Estimates, from a fitted model

compound | ML-estimated thermal conductivity [W/(m K)]
Ge0.14Pb0.86Se | 0.92
KSrYMo3F | 5.8
SmBa3AlS6 | 0.74
SrBiSeO | 1.41
Gd4BC2I3 | 1.86
Fe2Sn2S7 | 2.78
Zn2SiSe4 | 2.28
P-1 FeGe2HO6 | 5.1